Surrogate-model predictions for known or invented materials:

At the ML-r²SCAN level, Y₂RhGa in Fm-3m shows a DOS(EF) of 0.547 per eV per atom.
According to ML-r²SCAN, Y2Ir4AlSn3 in P-4m2 has a DOS(EF) of 0.62 per eV per atom.